Estimated by a model fitted to DFT

Q: What does ML-estimated HSE06 give for substitutional P on the Ge site and S substituting for Ge on neighbouring sites in diamond-cubic Ge [Fd-3m] (remark: shallow levels aren't counted)?
A: The thermodynamic charge transition level (+1/-1) from the valence band is 0.74 eV.

Q: What does estimated HSE06 give for S on O's site next to Ta on Zr's site in baddeleyite (ZrO2) (remark: shallow levels aren't counted)?
A: The location of ε(+3/+1) above the valence band edge is 1.74 eV.

Task: estimate the surrogate HSE06 result for Li on Si's site next to Ni on Si's site in sinoite (Si2N2O) (remark: shallow levels aren't counted).
Answer: transition level above valence band (+1/0) 0.42 eV

Task: estimate the ML-predicted HSE06 result for selenium on the carbon site beside boron at a silicon site in 4H-SiC (remark: shallow levels aren't counted).
Answer: transition level above valence band (+1/0) 2.98 eV

Q: What does ML-HSE06 give for the V_O defect as a nearest neighbour of the Cu_i defect in rock-salt MgO (remark: shallow levels aren't counted)?
A: The energy of the +1/0 transition above the valence band top is 5.97 eV.

Task: estimate the surrogate HSE06 result for a complex of one C atom in an interstitial position and one I atom in place of a host Si atom at nearest-neighbour separation in diamond cubic Si [Fd-3m] (remark: shallow levels aren't counted).
Answer: 0/-1 level, VBM-referenced 1.08 eV

Q: What does surrogate HSE06 give for Ge on Si's site next to La on Si's site in β-Si3N4 (remark: shallow levels aren't counted)?
A: The location of ε(-1/-4) above the valence band edge is 5.56 eV.

Task: estimate the surrogate HSE06 result for a complex of interstitial N and the N interstitial at nearest-neighbour separation in monoclinic HfO2 (remark: shallow levels aren't counted).
Answer: 0/-2 level, VBM-referenced 3.18 eV